# Machine-learning estimates for real and hypothetical materials

With ML-DFT-r2SCAN, we obtain for Ni₄AgGe₈ (space group I4/mmm, tetragonal) a resistivity times mean free path along worst axis of 16.8 ×10⁻¹⁶ Ω m². Calculations on ScZr2Ga9 (space group P4/mmm) with ML-DFT-r2SCAN yield a resistivity times mean free path along worst axis of 11.8 ×10⁻¹⁶ Ω m². Calculations on La2Ru3Zn (space group R-3m) with ML-DFT-r2SCAN yield a resistivity times mean free path along worst axis of 18.1 ×10⁻¹⁶ Ω m². With ML-DFT-r2SCAN, we obtain for Al₅Rh₃Sc₂ (space group Cmc2₁, orthorhombic) a resistivity times mean free path along worst axis of 50 ×10⁻¹⁶ Ω m². With ML-DFT-r2SCAN, we obtain for Sr3La2Zn3In8 (space group P63/mmc) a resistivity times mean free path along worst axis of 58 ×10⁻¹⁶ Ω m². Calculations on Ti₂PSe₂ (space group P6₃/mmc, hexagonal) with ML-DFT-r2SCAN yield a resistivity times mean free path along worst axis of 99 ×10⁻¹⁶ Ω m². Calculations on La2FeSn (space group P21/m) with ML-DFT-r2SCAN yield a resistivity times mean free path along worst axis of 80 ×10⁻¹⁶ Ω m². With ML-DFT-r2SCAN, we obtain for Co₃CuBa₄ (space group Pmm2, orthorhombic) a resistivity times mean free path along worst axis of 129 ×10⁻¹⁶ Ω m². With ML-DFT-r2SCAN, we obtain for Eu4In2N (space group I41/amd) a resistivity times mean free path along worst axis of 60 ×10⁻¹⁶ Ω m². With ML-DFT-r2SCAN, we obtain for W₂ZrSi (space group Cmcm, orthorhombic) a resistivity times mean free path along worst axis of 27.4 ×10⁻¹⁶ Ω m². Calculations on MnNi2Al (space group Pmma) with ML-DFT-r2SCAN yield a resistivity times mean free path along worst axis of 18.0 ×10⁻¹⁶ Ω m². With ML-DFT-r2SCAN, we obtain for Sr2ZnSbS5 (space group Cmc21) a resistivity times mean free path along worst axis of 159 ×10⁻¹⁶ Ω m². With ML-r2SCAN+rVV10, we obtain for Tb₇SrRa₇Sb₁₆As₁₄ (space group Pmma, orthorhombic) a resistivity times mean free path along worst axis of 437 ×10⁻¹⁶ Ω m². Calculations on GaNi₂Sb₃ (space group R3, rhombohedral) with ML-DFT-r2SCAN yield a resistivity times mean free path along worst axis of 22.3 ×10⁻¹⁶ Ω m². Calculations on PtW₂Se (space group P2₁/m, monoclinic) with ML-DFT-r2SCAN yield a resistivity times mean free path along worst axis of 77 ×10⁻¹⁶ Ω m². With ML-DFT-r2SCAN, we obtain for Ni₇Zn₆YLa (space group Pmn2₁, orthorhombic) a resistivity times mean free path along worst axis of 27.0 ×10⁻¹⁶ Ω m². With ML-DFT-r2SCAN, we obtain for Au₂Fe₃Ir₄ (space group C2/m, monoclinic) a resistivity times mean free path along worst axis of 27.4 ×10⁻¹⁶ Ω m². Calculations on Ga₂IrHf (space group Pnma, orthorhombic) with ML-DFT-r2SCAN yield a resistivity times mean free path along worst axis of 46.6 ×10⁻¹⁶ Ω m². With ML-r2SCAN+rVV10, we obtain for Pt₁₃Eu₃B₂ (space group P6/mmm, hexagonal) a resistivity times mean free path along worst axis of 17.7 ×10⁻¹⁶ Ω m². Calculations on ordered Al₀.₄Ga₀.₆Cd₂Sb (space group P2₁/c, monoclinic) with ML-DFT-r2SCAN yield a resistivity times mean free path along worst axis of 112 ×10⁻¹⁶ Ω m². With ML-DFT-r2SCAN, we obtain for Rh2GeAl (space group P21/m) a resistivity times mean free path along worst axis of 33.0 ×10⁻¹⁶ Ω m². Calculations on W5Ga3 (space group I4/mcm) with ML-DFT-r2SCAN yield a resistivity times mean free path along worst axis of 19.3 ×10⁻¹⁶ Ω m². With ML-r2SCAN+rVV10, we obtain for AgBa (space group R3̄m, rhombohedral) a resistivity times mean free path along worst axis of 35.7 ×10⁻¹⁶ Ω m². Calculations on Hg2SeS (space group P-4m2) with ML-DFT-r2SCAN yield a resistivity times mean free path along worst axis of 595 ×10⁻¹⁶ Ω m².